# Estimates from a network trained on simulations for real and hypothetical materials (not simulated directly)

When a (10-1) slab of monoclinic Ti3HfO8 (P2) (from the bulk band edges) is calculated with ML-DFT (r2SCAN), the CBM depth below vacuum is 4.48 eV. We ran ML-DFT (r2SCAN) on a (10-11) slab of rhombohedral LiLuS2 (R-3m) (from the bulk band edges) and found that its CBM depth below vacuum is 3.23 eV. We ran ML-hybrid DFT (HSE06) on a (110) slab of tetragonal In2SnTe (I-42d) (from the bulk band edges) and found that its CBM depth below vacuum is 4.45 eV. When a (11-1) slab of monoclinic MnGe2Br6 (C2/m) (from the bulk band edges) is calculated with ML-r2SCAN+U+rVV10, the CBM depth below vacuum is 3.72 eV. We ran ML-DFT (r2SCAN) on a (010) slab of triclinic C13H16Cl3NO7 (P-1) (from the bulk band edges) and found that its CBM depth below vacuum is 3.26 eV. When a (110) slab of monoclinic Ca2ZnSO6 (C2/m) (from the bulk band edges) is calculated with ML-hybrid DFT (HSE06), the CBM depth below vacuum is 0.86 eV. When a (10-10) slab of trigonal Y6NiGe2Te14 (P3) (from the bulk band edges) is calculated with ML-DFT (r2SCAN), the CBM depth below vacuum is 4.70 eV. When the (20-1) surface of Mg2ZrO4 (C2/m) (from the bulk band edges) is calculated with ML-hybrid DFT (HSE06), the CBM depth below vacuum is 1.41 eV.